Within ML-r2SCAN with HSE06 band edges, the point defect Va(Co) in CoInO2 (No. 194) (remark: further charges may be stable) is found to have a (0/-1) level relative to the valence band maximum of 0.60 eV.